Surrogate-model predictions

- cubic YSe (100) on cubic TiPtGe (100): estimated r2SCAN+rVV10 (remark: this method failed a lab check: work of separation) work of interfacial separation 2.06 J m-2
- P4/mmm PdHg(101) on P6/mmm NbB2(10-11): estimated r2SCAN+rVV10 work of interfacial separation 2.17 J m-2
- hexagonal Dy (0001) on cubic PtSn2 (110): estimated r2SCAN+rVV10 work of interfacial separation 2.62 J m-2
- Rh(111) on KMgF3(110) (cubic perovskite structure): estimated r2SCAN+rVV10 (remark: this method failed a lab check: a work of adhesion's change between two substrates) work of separation (WoS) 0.54 J m-2
- monoclinic BiScO3 (010) on cubic GaAs (110): estimated r2SCAN+rVV10 work of interfacial separation 0.99 J m-2
- Fm-3m LiCl(100) on Pmc21 ScAlN2(100) [wurtzite (11-20)]: estimated r2SCAN+rVV10 work of interfacial separation 0.66 J m-2
- orthorhombic KAs (001) on tetragonal Na2HgO2 (001): estimated r2SCAN+rVV10 work of interfacial separation 0.36 J m-2
- cubic Cu3NbS4 (100) on tetragonal LiOH (001): estimated r2SCAN+rVV10 work of interfacial separation 0.53 J m-2
- cubic NdB6 (111) on rhombohedral Ni3Se2 (11-20): estimated r2SCAN+rVV10 work of interfacial separation 2.43 J m-2
- orthorhombic CrB (010) on rhombohedral Sb (01-15): estimated r2SCAN+rVV10 work of interfacial separation 2.56 J m-2
- cubic Fe (110) on orthorhombic BiInO3 (010): estimated r2SCAN+rVV10 (remark: this method failed a lab check: work of separation) work of interfacial separation 2.61 J m-2
- cubic ZrMo2 (110) on orthorhombic La3TaO7 (001): estimated r2SCAN+rVV10 (remark: this method failed a lab check: work of separation) work of interfacial separation 2.35 J m-2
- TiSi2 (010) [Fddd] on cubic YPd3 (111): estimated r2SCAN+rVV10 work of interfacial separation 3.11 J m-2
- Nb(110) on TiAl-ended Ti3AlC(001) (antiperovskite structure): estimated r2SCAN+rVV10 (remark: this method has passed no lab check, and failed one on pairs that react) work of separation (WoS) 3.41 J m-2
- rhombohedral Ni3S2 (21-31) on cubic Na (110): estimated r2SCAN+rVV10 work of interfacial separation 1.47 J m-2
- tetragonal ZrAl3 (001) on orthorhombic RuAs2 (101): estimated r2SCAN+rVV10 (remark: this method failed a lab check: work of separation) work of interfacial separation 2.8 J m-2
- tetragonal CoPt (001) on orthorhombic Cr3C (010): estimated r2SCAN+rVV10 work of interfacial separation 6.03 J m-2
- Fm-3m InTe(110) on Pnma TiSi(110): estimated r2SCAN+rVV10 work of interfacial separation 1.25 J m-2
- orthorhombic Ni2Si (100) on rhombohedral La2GeI2 (0001): estimated r2SCAN+rVV10 (remark: this method failed a lab check: work of separation) work of interfacial separation 0.66 J m-2
- Cd (0001) on top of PbO (001) (litharge type): estimated r2SCAN+rVV10 (remark: this method failed a lab check: a work of adhesion's change between two substrates) work of separation (WoS) 0.42 J m-2
- cubic LaBi (100) on tetragonal PrOBr (001): estimated r2SCAN+rVV10 (remark: this method failed a lab check: work of separation) work of interfacial separation 0.29 J m-2
- I41/amd Zr9S2(001) on I4/mcm Nb5Si3(100): estimated r2SCAN+rVV10 work of interfacial separation 3.95 J m-2
- orthorhombic Cu3PSe4 (110) on orthorhombic Cu3AsS4 (110): estimated r2SCAN+rVV10 work of interfacial separation 0.66 J m-2
- I4/mcm Hf2Ge(112) on Pmmn Cu3Ge(100): estimated r2SCAN+rVV10 work of interfacial separation 3.16 J m-2
- Pnma PdSi(011) on P63/mmc K3As(10-10): estimated r2SCAN+rVV10 (remark: this method failed a lab check: work of separation) work of interfacial separation 1.15 J m-2
- P4/mbm Nb3B2(111) on P42/mnm TiO2(101): estimated r2SCAN+rVV10 (remark: this method failed a lab check: work of separation) work of interfacial separation 3.15 J m-2
- tetragonal ZnIn2Te4 (100) on cubic CdSe (110): estimated r2SCAN+rVV10 work of interfacial separation 0.24 J m-2
- Pnma NiGe(011) on P63/mmc Re(10-10): estimated r2SCAN+rVV10 work of interfacial separation 3.46 J m-2
- orthorhombic TiSi (110) on rhombohedral GeTe (11-20): estimated r2SCAN+rVV10 (remark: this method failed a lab check: work of separation) work of interfacial separation 1.3 J m-2
- hexagonal MoN (10-10) on orthorhombic CrB (010): estimated r2SCAN+rVV10 work of interfacial separation 5.23 J m-2
- P-4m2 AlInAs2(112) [zincblende (110)] on Pnma SrZnO2(001): estimated r2SCAN+rVV10 work of interfacial separation 1.69 J m-2
- cubic PtAl (100) on orthorhombic Fe3Al2Si4 (010): estimated r2SCAN+rVV10 work of interfacial separation 2.67 J m-2